Estimated by a model fitted to DFT

At the ML-estimated HSE06 level, K on Hf's site next to interstitial N in monoclinic HfO2 [P21/c] shows an energy released by the reaction K_Hf(0) + N_i(+2) → K_Hf–N_i(+2) of 1.77 eV.